{"compound": "BaMg2Cu9O12", "space_group": "P21", "system": "Li on Ba's site, in the growth that favours it most", "method": "ML-r²SCAN with HSE06 band edges", "remark": "further charges may be stable", "midgap formation energy [eV]": 1.09}
{"compound": "Ga₁₂Zn₂Al₄HfBa", "space_group": "P4/mmm", "method": "ML-r2SCAN", "estimated energy band gap [eV]": 0.00}
{"compound": "film of hexagonal AuSn (101̄1) on hexagonal GaN (101̄0), coincidence cell 3", "method": "ML-r²SCAN+rVV10 with HSE06 band edges", "remark": "this method failed a lab check", "n-type Schottky barrier [eV]": 1.25}
{"compound": "PdTaBC", "space_group": "Cmcm", "method": "ML-r2SCAN", "bulk modulus K [GPa]": 266}